Machine-learning estimates, not calculations

wurtzite aluminum nitride, Sn substituting for Al next to a missing Al atom / ML-HSE / binding energy (positive if they attract) (Fermi level at mid-gap): 1.81 eV
zircon (ZrSiO4), C substituting for Si next to Mg substituting for Zr / ML-HSE / binding energy (positive if they attract) (C_Si(0) + Mg_Zr(-1) → C_Si–Mg_Zr(-1)): 0.98 eV
4H-silicon carbide (space group P63mc, hexagonal), Cl substituting for Si next to F substituting for C / ML-estimated HSE (remark: shallow levels aren't counted) / transition level above valence band (+2/+1): 1.33 eV
SrTiO3 (space group I4/mcm), Ta migration by the interstitial mechanism, tetragonal, charge +3 / ML-estimated r²SCAN / migration barrier: 2.19 eV
polar orthorhombic hafnium oxide, diffusion of O-site N via O vacancies, +1 charge state / surrogate r²SCAN / migration barrier: 1.27 eV
wurtzite gallium nitride, Li substituting for Ga next to O in an interstitial position / ML-predicted HSE / binding energy (positive if they attract) (Li_Ga(0) + O_i(+1) → Li_Ga–O_i(+1)): 2.16 eV
HfZrO4 (space group Pc), Fe migration by the interstitial mechanism, ordered ferroelectric, charge 0 / ML-r²SCAN / migration barrier: 1.44 eV
tetragonal rutile tin dioxide, Zr substituting for Sn next to a Sn self-interstitial / ML-estimated HSE (remark: shallow levels aren't counted) / transition level above valence band (+4/+2): 2.07 eV
α-quartz silica, Cu in an interstitial position next to an O self-interstitial / ML-predicted HSE / binding energy (positive if they attract) (Fermi level at the valence band's top): -0.6 eV
cubic boron arsenide (space group F-43m, cubic), Be substituting for B next to Ta substituting for B / surrogate HSE (remark: shallow levels aren't counted) / transition level above valence band (0/-1): 1.68 eV
diamond cubic silicon (space group Fd-3m, cubic), substitutional Ge next to Cl in an interstitial position / surrogate HSE / binding energy (positive if they attract) (Fermi level at the conduction band's bottom): -0.05 eV
zinc-blende indium phosphide, I substituting for P next to Re substituting for In / surrogate HSE (remark: shallow levels aren't counted) / transition level above valence band (+3/+2): 0.21 eV